These calculated values have been blurred a little, so none is exact

{"compound": "diamond cubic elemental silicon", "system": "S(Si)–N(i) complex", "method": "approximate HSE06", "binding energy of the complex for neutral defects (energy cost of separating the pair) [eV]": 1.5}
{"compound": "monoclinic hafnium(IV) oxide", "system": "C(O)–Si(Hf) complex", "method": "approximate HSE06", "binding energy of the complex for (C(O)–Si(Hf))^{4+} formed from C(O)^{4+} + Si(Hf)^{0} (energy cost of separating the pair) [eV]": 3.4}
{"compound": "C", "space_group": "Fd-3m", "system": "Be on C's site next to interstitial H", "method": "approximate HSE06", "binding energy of the complex for (Be(C)–H(i))^{-} formed from Be(C)^{-} + H(i)^{0} (energy cost of separating the pair) [eV]": 4.85}
{"compound": "hcp titanium", "system": "V(Ti)-mediated Co(Ti) diffusion", "method": "approximate r²SCAN", "remark": "The search reached its limit of time before it had tried every likely hop, so a lower path is likelier than usual", "3D migration energy barrier E_m [eV]": 0.91}
{"compound": "rhombohedral yttrium oxide fluoride", "system": "V(Y)-mediated La(Y) diffusion, triply negative", "method": "approximate r²SCAN", "E_m in the (0 0 1) plane [eV]": 3.07}
{"compound": "wurtzite ZnO", "space_group": "P63mc", "system": "Cu on Zn's site next to a vacancy of O", "method": "approximate HSE06", "binding energy of the complex for neutral defects (energy cost of separating the pair) [eV]": -0.34}
{"compound": "4H-carborundum", "space_group": "P63mc", "system": "Be(Si)–Sc(Si) complex", "method": "approximate HSE06", "remark": "Be_Si–Sc_Si can rearrange into a lower defect", "binding energy of the complex for (Be(Si)–Sc(Si))^{3-} formed from Be(Si)^{2-} + Sc(Si)^{-} (energy cost of separating the pair) [eV]": -1.16}
{"compound": "Si2N2O (disilicon dinitride oxide)", "space_group": "Cmc21", "system": "V(N)–H(i) complex", "method": "approximate HSE06", "remark": "v_N–H_i(0) can rearrange into a lower defect; v_N–H_i can rearrange into a lower defect; v_N(0) can rearrange into a lower defect; v_N can rearrange into a lower defect", "binding energy of the complex for neutral defects (energy cost of separating the pair) [eV]": 3.63}
{"compound": "zinc-blende GaSb", "space_group": "F-43m", "system": "Ga on Sb's site next to Si on Sb's site", "method": "approximate HSE06", "remark": "Ga_Sb(0) may not be converged", "binding energy of the complex for Fermi level at the valence band maximum (energy cost of separating the pair) [eV]": -0.16}
{"compound": "InGaZnO4 (indium gallium zinc oxide)", "space_group": "P2/m", "system": "Al(Zn)–Li(Zn) complex, ordered alloy", "method": "approximate HSE06", "trap level E_t − E_v (+/0) [eV]": -0.47}
{"compound": "hexagonal La2O3", "space_group": "P-3m1", "system": "F on O's site next to N on O's site", "method": "approximate HSE06", "binding energy of the complex for (F(O)–N(O))^{0} formed from F(O)^{+} + N(O)^{-} (energy cost of separating the pair) [eV]": 0.36}
{"compound": "zinc-blende gallium monoarsenide", "space_group": "F-43m", "system": "Mg(Ga)–S(As) complex", "method": "approximate HSE06", "binding energy of the complex for (Mg(Ga)–S(As))^{0} formed from Mg(Ga)^{-} + S(As)^{+} (energy cost of separating the pair) [eV]": 0.93}
{"compound": "wurtzite gallium mononitride", "space_group": "P63mc", "system": "Be(Ga)–Cd(Ga) complex", "method": "approximate HSE06", "remark": "the host may rearrange around Be_Ga–Cd_Ga(+1)", "binding energy of the complex for (Be(Ga)–Cd(Ga))^{+} formed from Be(Ga)^{0} + Cd(Ga)^{+} (energy cost of separating the pair) [eV]": 0.74}
{"compound": "Al", "space_group": "Fm-3m", "system": "Ag migration by the vacancy mechanism, fcc, on Al's site, paired with a vacancy of Al", "method": "approximate r²SCAN", "3D migration energy barrier E_m [eV]": 0.76}
{"compound": "zinc-blende gallium monophosphide", "system": "migration of the sodium interstitial, singly positive", "method": "approximate r²SCAN", "3D migration energy barrier E_m [eV]": 1.29}
{"compound": "monoclinic ZrO2", "space_group": "P21/c", "system": "Al on Zr's site next to interstitial F", "method": "approximate HSE06", "remark": "Al_Zr–F_i(0) can rearrange into a lower defect; Al_Zr–F_i can rearrange into a lower defect; the host may rearrange around F_i(0); F_i can rearrange into a lower defect", "binding energy of the complex for neutral defects (energy cost of separating the pair) [eV]": 1.86}
{"compound": "bromellite (beryllium monoxide)", "system": "V(Be)–V(O) complex", "method": "approximate HSE06", "binding energy of the complex for (V(Be)–V(O))^{2+} formed from V(Be)^{0} + V(O)^{2+} (energy cost of separating the pair) [eV]": 1.9}
{"compound": "zircon (ZrSiO4)", "system": "Y(Zr)–H(i) complex", "method": "approximate HSE06", "binding energy of the complex for (Y(Zr)–H(i))^{0} formed from Y(Zr)^{-} + H(i)^{+} (energy cost of separating the pair) [eV]": 0.59}
{"compound": "wurtzite aluminium nitride", "system": "Li(Al)–Sc(Al) complex", "method": "approximate HSE06", "binding energy of the complex for neutral defects (energy cost of separating the pair) [eV]": 0.49}
{"compound": "HfZrO4 (hafnium zirconate)", "space_group": "Pc", "system": "Mg(Hf)–Ta(Hf) complex, ordered alloy", "method": "approximate HSE06", "binding energy of the complex for (Mg(Hf)–Ta(Hf))^{0} formed from Mg(Hf)^{-} + Ta(Hf)^{+} (energy cost of separating the pair) [eV]": 0.35}
{"compound": "ZnTe (zinc telluride)", "space_group": "F-43m", "system": "Cl(Te)–H(i) complex", "method": "approximate HSE06", "remark": "the host may rearrange around Cl_Te(-1)", "binding energy of the complex for Fermi level at the conduction band minimum (energy cost of separating the pair) [eV]": 0.4}
{"compound": "low quartz (silicon(IV) oxide)", "system": "Al(Si)–Sn(Si) complex", "method": "approximate HSE06", "binding energy of the complex for (Al(Si)–Sn(Si))^{0} formed from Al(Si)^{0} + Sn(Si)^{0} (energy cost of separating the pair) [eV]": -0.45}
{"compound": "alpha-Al2O3", "space_group": "R-3c", "system": "C on Al's site next to F on O's site", "method": "approximate HSE06", "remark": "C_Al–F_O can rearrange into a lower defect", "binding energy of the complex for Fermi level in the middle of the gap (energy cost of separating the pair) [eV]": 0.48}
{"compound": "B1 magnesium monoxide", "system": "Al(Mg)–Na(Mg) complex", "method": "approximate HSE06", "binding energy of the complex for (Al(Mg)–Na(Mg))^{0} formed from Al(Mg)^{+} + Na(Mg)^{-} (energy cost of separating the pair) [eV]": 0.81}
{"compound": "garnet Y3Al5O12", "system": "V(O)-mediated S(O) diffusion, doubly positive", "method": "approximate r²SCAN", "3D migration energy barrier E_m [eV]": 1.93}
{"compound": "rutile tin(IV) oxide", "system": "migration of the bromine interstitial, singly negative", "method": "approximate r²SCAN", "remark": "In r2SCAN a form with the displaced host atom further from the guest, or the host further rearranged, lies up to 0.5 eV below the lowest compact form", "migration energy barrier along the [0 0 1] direction [eV]": 0.03}
{"compound": "cuprite red copper oxide", "system": "Zn(Cu)–Zn(Cu) complex", "method": "approximate HSE06", "binding energy of the complex for Fermi level in the middle of the gap (energy cost of separating the pair) [eV]": 0.24}
{"compound": "β-Ga2O3", "space_group": "C2/m", "system": "vacancy of Ga next to a vacancy of O", "method": "approximate HSE06", "remark": "v_Ga–v_O can rearrange into a lower defect; at or just beyond a band edge in HSE06", "trap level E_t − E_v (-/3-) [eV]": 3.94}
{"compound": "bixbyite diindium trioxide", "system": "Ga(In)–N(O) complex", "method": "approximate HSE06", "binding energy of the complex for (Ga(In)–N(O))^{0} formed from Ga(In)^{0} + N(O)^{0} (energy cost of separating the pair) [eV]": 0.11}
{"compound": "ordered zinc-blende SiGe", "system": "migration of the gold interstitial, singly positive", "method": "approximate HSE06", "3D migration energy barrier E_m [eV]": 0.71}
{"compound": "LiTaO3", "space_group": "R3c", "system": "As migration by the interstitial mechanism, rhombohedral, charge +3", "method": "approximate r²SCAN", "3D migration energy barrier E_m [eV]": 2.87}
{"compound": "diamond-cubic Ge", "space_group": "Fd-3m", "system": "Ga on Ge's site next to interstitial Li", "method": "approximate HSE06", "binding energy of the complex for Fermi level at the conduction band minimum (energy cost of separating the pair) [eV]": 0.47}